Estimates, from a fitted model

The room-temperature ML-estimated E_g of Cu0.5GeSr1.68Ba0.07S4 comes to 2.50 electron-volts.

The room-temperature ML-estimated E_g of ZnCa5S6 comes to 2.12 electron-volts.

The room-temperature ML-estimated E_g of P4C2O11 comes to 7.20 electron-volts.

The room-temperature ML-estimated E_g of RbSm2AgS4 comes to 2.03 electron-volts.

The room-temperature ML-estimated E_g of Be2.94Mg0.06Sb2 comes to 0.97 electron-volts.

The room-temperature ML-estimated E_g of YMnSbO comes to 1.01 electron-volts.

The room-temperature ML-estimated E_g of Ru0.85Os0.15S1.9 comes to 1.94 electron-volts.

The room-temperature ML-estimated E_g of Br0.85Cl0.15Na comes to 6.93 electron-volts.

The room-temperature ML-estimated E_g of AgCaO4P comes to 4.57 electron-volts.

The room-temperature ML-estimated E_g of rhombohedral CdTaS3 [R-3c] comes to 1.08 electron-volts.

The room-temperature ML-estimated E_g of Sn3S14Pt4 comes to 1.11 electron-volts.

The room-temperature ML-estimated E_g of In8S4.37Te10.63 comes to 2.25 electron-volts.